Estimates, from a fitted model

# ML-estimated volume per atom [Å³]; ML-estimated melting point [K]; ML-estimated formation enthalpy [eV/atom]; ML-estimated Vickers hardness [GPa]
C$_{12}$LiF$_{10}$N is 12.1 508 -0.9 2.26
AlSn is 24 628 0.01 2.09
KMn$_{2}$P$_{2}$HS$_{0.9}$O$_{8.1}$ is 13.2 1125 -2.2 3.30
BaNi$_{3}$V$_{4}$O$_{12}$ is 10.8 1703 -2.3 9.8
Na2Si4H6S2O7F6 (P-1) is 13.1 551 -2.2 2.26
V$_{2}$Zn$_{2}$H$_{8}$C$_{2}$S$_{2}$O$_{7}$ is 10.8 832 -1.2 2.98
Ca3GaSb3 is 29 1355 -0.9 2.79
Ag$_{2}$VMnF$_{7}$ is 13.7 952 -2.4 2.75
In$_{11}$Ga$_{4}$As$_{4}$Br$_{16}$ is 31 651 -0.74 1.15
Cl$_{3}$NaMg is 22 781 -2.2 0.73
BaNiSi4O10 is 13.9 1695 -3.0 7.3
TeH4Cl3C6F (C2/c) is 15.4 463 -0.20 1.51
PmRh is 21 1567 -0.73 2.34
In$_{2}$Zr$_{2}$H$_{2}$SO$_{11}$ is 11.8 1440 -2.3 5.2
Sr$_{2}$MnAg$_{6}$As$_{4}$ is 21 1170 -0.41 2.04
GeHg4O6 is 14.9 987 -0.9 2.85